# Neural-network predictions for materials that may not exist (not calculations)

NbIr deposited on InAlAs2(001) was studied in ML-r2SCAN with HSE06 band edges (remark: this method failed a lab check), where its Schottky barrier to the conduction band equals 0.53 eV.